Machine-learning estimates, not calculations

According to estimated r2SCAN+rVV10, Pm-3m CoGa(110) on Fm-3m MgSe(100) (remark: this method failed a lab check: work of separation) has an ideal work of separation (W_sep) of 0.71 J/m^2.